| Formula | Theory | Remark | Estimated Tauc gap [eV] |
|---|---|---|---|
| amorphous Ge$_{0.73}$Ga$_{0.27}$O$_{1.87}$ | ML-r²SCAN with HSE06's shift | a learned potential made the glass; this method failed a lab check | 4.16 |
| amorphous Ge$_{0.57}$Sb$_{0.1}$Se$_{0.33}$ | ML-r²SCAN with HSE06's shift | a learned potential made the glass; this method failed a lab check | 0.48 |
| amorphous Si$_{0.46}$Sc$_{0.28}$Ti$_{0.26}$O$_{1.86}$ | ML-r²SCAN with HSE06's shift | a learned potential made the glass; this method failed a lab check | 4.57 |
| amorphous Zr$_{0.69}$P$_{0.2}$B$_{0.11}$O$_{2.04}$ | ML-r²SCAN with HSE06's shift | a learned potential made the glass; this method failed a lab check | 5.30 |
| amorphous Mg$_{0.17}$Ge$_{0.16}$Se$_{0.67}$ | ML-r²SCAN with HSE06's shift | a learned potential made the glass; this method failed a lab check | 1.93 |
| amorphous Ta$_{0.75}$W$_{0.25}$O$_{2.62}$ | ML-r²SCAN with HSE06's shift | a learned potential made the glass; this method failed a lab check | 4.21 |
| amorphous Si$_{0.49}$Ca$_{0.43}$P$_{0.08}$O$_{1.61}$ | ML-r²SCAN with HSE06's shift | a learned potential made the glass; this method failed a lab check | 6.59 |
| amorphous Bi$_{0.63}$Nb$_{0.37}$O$_{1.87}$ | ML-r²SCAN with HSE06's shift | a learned potential made the glass; this method failed a lab check | 3.62 |
| amorphous Nb63La21B16 oxide | ML-r²SCAN with HSE06's shift | a learned potential made the glass; this method failed a lab check | 4.35 |
| amorphous La17Se72Sc11 | ML-r²SCAN with HSE06's shift | a learned potential made the glass; this method failed a lab check | 1.86 |
| amorphous Mg$_{0.63}$Ba$_{0.31}$Hf$_{0.06}$O$_{1.06}$ | ML-r²SCAN with HSE06's shift | a learned potential made the glass; this method failed a lab check | 4.44 |
| amorphous As$_{0.38}$Se$_{0.51}$S$_{0.11}$ | ML-r²SCAN with HSE06's shift | a learned potential made the glass; this method failed a lab check | 1.62 |